Estimated by a model fitted to DFT

Within estimated r²SCAN+rVV10, TiAl(101) bonded to TaN-terminated Ta₂N(101̄1) (ε-Fe2N type) (remark: this method has passed no lab check, and failed one on pairs that react) is found to have a separation work of 3.1 J m⁻².
Within estimated r²SCAN+rVV10, Fm3̄m Rh(100) grown on F4̄3m ZnTe(100) (remark: this method failed a lab check: work of separation) is found to have an ideal work of separation (W_sep) of 2.6 J m⁻².
P6₃/mmc Cd(0001) grown on P6₃22 BaAl₂O₄(101̄0) was studied in estimated r²SCAN+rVV10 (remark: this method failed a lab check: work of separation), where its ideal work of separation (W_sep) equals 0.7 J m⁻².
Fm3̄m Ni(100) grown on R3̄m B₆As(101̄1) was studied in estimated r²SCAN+rVV10 (remark: this method failed a lab check: work of separation), where its ideal work of separation (W_sep) equals 3.4 J m⁻².
Fm3̄m LaTe(100) grown on Fm3̄m La(111) was studied in estimated r²SCAN+rVV10, where its ideal work of separation (W_sep) equals 1.2 J m⁻².
Within estimated r²SCAN+rVV10, P4/mmm NbRu(101) grown on P3̄m1 SiTe₂(101̄0) is found to have an ideal work of separation (W_sep) of 2.5 J m⁻².
Within estimated r²SCAN+rVV10, F4̄3m BeTe(111)A grown on Cmcm InVO₄(010) is found to have an ideal work of separation (W_sep) of 1.6 J m⁻².
Pm-3m Sc3InN(100) on Cmcm TiSi2(010) was studied in estimated r²SCAN+rVV10, where its ideal work of separation (W_sep) equals 2.8 J m⁻².